A fitted model's guesses for real and hypothetical materials.

Be$_3$LiBO$_5$ (Pmn2$_1$), O vacancy (V$_{\mathrm{O}}$); ML-r²SCAN with HSE06 band edges (remark: further charges may be stable); ε(0/−) − E$_v$: 7.37 eV
AgCd2InSe4 (I-42m), Cd on In's site; ML-r²SCAN+rVV10 with HSE06 band edges (remark: further charges may be stable); ε(0/−) − E$_v$: 0.08 eV
Ge$_4$TeS$_3$ (P$\bar{1}$), N replacing S (N$_{\mathrm{S}}$); ML-r²SCAN+rVV10 with HSE06 band edges (remark: further charges may be stable); ε(0/−) − E$_v$: 0.08 eV
Ru$_3$Bi$_7$O$_{18}$ (Cm), native O interstitial (O$_{\mathrm{i}}$); ML-r²SCAN with HSE06 band edges (remark: further charges may be stable); ε(0/−) − E$_v$: 0.79 eV
Cd$_2$BeSe$_3$ (Cc), Cd-on-Se antisite defect (Cd$_{\mathrm{Se}}$); ML-DD-RSH-CAM (remark: further charges may be stable); ε(0/−) − E$_v$: 2.70 eV
Sc$_2$Se$_3$ (Fddd), B replacing Se (B$_{\mathrm{Se}}$); ML-r²SCAN with HSE06 band edges (remark: further charges may be stable); ε(0/−) − E$_v$: 0.56 eV
YF3 (P321), F vacancy; ML-r²SCAN with HSE06 band edges (remark: further charges may be stable); ε(0/−) − E$_v$: 8.19 eV
Ga2SbAs (I-42d), Mo on As's site; ML-HSE06 hybrid DFT (remark: further charges may be stable); ε(0/−) − E$_v$: 0.41 eV
Cd$_2$TeS (Cm), Br replacing S (Br$_{\mathrm{S}}$); ML-r²SCAN with HSE06 band edges (remark: further charges may be stable); ε(0/−) − E$_v$: 1.66 eV
laurionite-type BaOHCl, native Cl interstitial (Cl$_{\mathrm{i}}$); ML-HSE06 hybrid DFT (remark: further charges may be stable); ε(0/−) − E$_v$: 2.29 eV
SnZn$_2$SiAs$_4$ (I$\bar{4}$), Al replacing Si (Al$_{\mathrm{Si}}$); ML-r²SCAN with HSE06 band edges (remark: further charges may be stable); ε(0/−) − E$_v$: 0.01 eV
MgRh (P2$_1$3), Zr replacing Mg (Zr$_{\mathrm{Mg}}$); ML-HSE06 hybrid DFT (remark: further charges may be stable); ε(0/−) − E$_v$: 1.15 eV